Estimates, from a fitted model

Columns: ML-estimated fundamental gap [eV]; ML-estimated enthalpy of formation [eV atom⁻¹]
EuTi<sub>0.8</sub>V<sub>0.2</sub>O<sub>3</sub>I is 1.88 -2.9
ScCu<sub>0.3</sub>Ni<sub>0.7</sub>O<sub>2</sub> is 2.46 -2.6
R-3m Ag<sub>0.9</sub>Na<sub>0.1</sub>RhO<sub>2</sub> is 1.67 -0.73
InGaSe3 is 2.12 -0.73
RbY<sub>2</sub>Tl<sub>3</sub>Te<sub>5</sub> is 1.18 -1.0
Na<sub>0.94</sub>Ag<sub>0.06</sub>S is 2.37 -1.0
P2<sub>1</sub>/c MnI(TeO<sub>4</sub>)<sub>2</sub> is 2.56 -1.2
RbNaMoO4 is 4.54 -2.2
RbTi2BiO6 is 3.26 -2.6
Al<sub>6</sub>SbN<sub>5</sub> is 2.68 -1.3
Sr<sub>2</sub>SiS<sub>2</sub>Se<sub>2</sub> is 3.23 -1.7
RbSrSbS4 is 2.56 -1.2
CsGa<sub>2</sub>AgSe<sub>3.75</sub>O<sub>0.25</sub> is 1.95 -0.9
TiH<sub>8</sub>C<sub>4</sub>Br<sub>2</sub>O<sub>2</sub> is 2.88 -0.54
Cs<sub>0.5</sub>K<sub>1.5</sub>ZnGe<sub>3</sub>Te<sub>8</sub> is 1.13 -0.45
P4<sub>2</sub>/mnm Sn<sub>0.92</sub>Co<sub>0.08</sub>O<sub>2</sub> is 3.51 -1.9
CdPr<sub>2</sub>ZnS<sub>5</sub> is 2.54 -1.7
La<sub>4.95</sub>Ni<sub>0.05</sub>Cu<sub>6</sub>O<sub>4</sub>S<sub>7</sub> is 1.98 -2.0
GaN<sub>0.23</sub>As<sub>0.77</sub> is 1.07 -0.36
Pd<sub>6</sub>S<sub>5</sub>Cl<sub>2</sub> is 1.23 -0.44
Zn<sub>0.54</sub>Be<sub>0.46</sub>O is 5.03 -2.4
Re<sub>3</sub>S<sub>7</sub>Br<sub>7</sub> is 1.44 -0.44
In1.98Mo0.02O3 is 3.15 -1.9
chalcopyrite BeSnP<sub>2</sub> is 1.63 -0.27